Estimates for ideal, clean interfaces

Q: What does estimated r²SCAN+rVV10 give for Fddd TiSi2(010) on Pm-3m ScF3(100) (remark: this method failed a lab check: work of separation)?
A: The W_sep is 0.74 J/m^2.

Task: estimate the estimated r²SCAN+rVV10 result for a film of tetragonal TiAl(101) on rhombohedral CaCO₃(10-14) (remark: this method failed a lab check: work of separation).
Answer: W_sep 0.97 J/m^2

Task: estimate the estimated r²SCAN+rVV10 result for a film of B2 TiRe(100) on trirutile MgSb₂O₆(001) (remark: this method failed a lab check: work of separation).
Answer: W_sep 4.8 J/m^2

Q: What does estimated r²SCAN+rVV10 give for a film of Chevrel-phase Mo₃Te₄(10-11) on orthorhombic Nb₅B₆(010)?
A: The W_sep is 2.55 J/m^2.

Q: What does estimated r²SCAN+rVV10 give for a film of cubic PbSe(110) on orthorhombic LaOS(201)?
A: The W_sep is 0.71 J/m^2.

Task: estimate the estimated r²SCAN+rVV10 result for a film of L21 Co₂FeGa(111) on β-BaO₂H₂(001) (remark: this method failed a lab check: work of separation).
Answer: W_sep 1.25 J/m^2

Q: What does estimated r²SCAN+rVV10 give for I4/mmm MoSi2(001) on I4/mmm WSi2(110)?
A: The W_sep is 3.34 J/m^2.

Q: What does estimated r²SCAN+rVV10 give for Fm-3m Ca(111) on Fm-3m Fe3Al(100)?
A: The W_sep is 2.04 J/m^2.